Estimates, from a fitted model

Columns: ML-estimated heat of formation [eV/atom]; ML-estimated thermal conductivity [W/(m K)]; ML-estimated polycrystalline bulk modulus [GPa]; ML-estimated volume per atom [Å³ per atom]; ML-estimated rigidity modulus [gigapascals]
Li7I3O2 -1.69 1.43 32.8 17.64 20.6
K4Rb2Ti3Br18 -1.69 0.55 13.2 32.6 6.4
Rb5Te3 -1.13 0.81 16.1 42.9 8.0
InLaSb2 -0.77 11.4 59 29.5 27.9
FeSrSO [P6_3mc, hexagonal] -1.94 2.66 71 18.92 30.6
Rh4ZrCO6 -1.34 4.99 192 11.15 61
Co3Ga [Pmmn, orthorhombic] -0.17 27.8 174 11.71 61
RuK2O3 -1.53 2.41 50 16.46 20.6